However they are worded, all statements below give machine-learned estimates of the named method's results, not calculations or measurements. Some random noise has been added.

For a vacancy whose nearest neighbours include one Be and three B in Si, the total binding energy (energy released on assembling the neutral cluster from isolated neutral defects) expected from ML-HSE06 is about 3.3 eV.
In the ML-HSE06 description of Ge containing an interstitial Au atom attached to the vacancy-dopant cluster Te3V (remark: all defects neutral), the interstitial trapping energy is 2.1 eV.
The short answer is that the ML-r2SCAN+rVV10 work of separation (relaxed, with the impurity staying on whichever surface gives the lower energy) for Pd(111) on baddeleyite-type ZrO2(-111) with 2.3e14 Cl atoms per square centimetre where the two meet (remark: this method failed a lab check: a work of adhesion's change between two substrates) is 0.7 J/m2.
Entry for Hf at an interstitial site at the interface of amorphous ScTaO4 on Si(001) (remark: an idealized interface; a learned potential made the glass): ML-r2SCAN segregation energy = about -3.02 eV.
The table lists the ML-HSE06 incremental binding energy (separate cluster and interstitial minus the combined complex, all neutral) for interstitial W trapped by a monovacancy with one Sn substituted in its first shell in Ge (Fd-3m) as 3.3 eV.
Modelling Ni(001) on Ta-ended ε-TaN-type TaN(0001) with an amount of C equivalent to 0.33 ML between them (remark: this method has passed no lab check, and failed one on pairs that react) with ML-r2SCAN+rVV10, one finds that the relaxed work of separation (impurity left on the energetically preferred surface) is 5.1 J/m2.
In ML-HSE06, the capture energy (drop in energy on adding one neutral interstitial to the neutral cluster) associated with Si (Fd-3m) containing O at an interstitial site attached to a single NV defect is 2.70 eV.
Result for the interface between Al3Sc(111) and VSi-ended V3Si(001) (A15 structure) containing 1.4e15 F atoms per square centimetre (remark: this method has passed no lab check, and failed one on pairs that react), ML-r2SCAN+rVV10 level, relaxed adhesion energy (work per area to split the interface, minimized over which surface keeps the impurity): 0.5 J/m².
Going by ML-r2SCAN, the segregation energy for the N interstitial at the SiGe(001) face beneath a layer of Hf2Si (CuAl2 type) (remark: an idealized interface) should be -2.8 eV.
The relaxed separation work that ML-r2SCAN+rVV10 assigns to the Ca(111)/Al-ended 211 MAX-type Ti2AlC(0001) junction incorporating H at 11.4 atoms per nm² (remark: this method has passed no lab check, and failed one on pairs that react) is 1.2 J/m².
If ML-r2SCAN+rVV10 is used for a layer of Sn(100) on a substrate of Li2O(111) (antifluorite structure) with H at 0.92 monolayer coverage sandwiched between them (remark: this method failed a lab check: a work of adhesion's change between two substrates), the resulting separation energy per unit area (after relaxation, impurity kept on the side that minimizes the energy) is about 0.5 J/m2.
According to ML-r2SCAN, the interface segregation energy for a substitutional Al atom located at the Si(001)/amorphous SnO2 boundary (remark: an idealized interface; a learned potential made the glass) equals -1.8 eV.
In ML-HSE06, the defect binding energy (pair and separate parts all uncharged, positive means bound) associated with N occupying one O site immediately neighbouring interstitial N in Ga2O3 is 3.14 eV.
The defect binding energy (pair and separate parts all uncharged, positive means bound) that ML-HSE06 assigns to the 1NN complex of an extra Ta atom between lattice sites with one Hf atom in an interstitial position in germanium is 2.0 eV.
